Cs2 F5 K1 O1 Te1 (#107) was studied in ML-r²SCAN, where its hole density of states mass equals 11.9 m_e.
Within ML-r2SCAN+rVV10, C12H32Au2Cl8N2S6 (#2) is found to have a hole density of states mass of 8.7 m_e.